According to ML-r2SCAN+rVV10, CdMn4S5 (P42/n) (at 300 K) has an isotopically pure lattice thermal conductivity of 2.56 W/(m K).
According to ML-DFT-r2SCAN, ordered Rb1.5Li0.5BeF4 (P-3m1) has a bulk modulus of 36.8 GPa.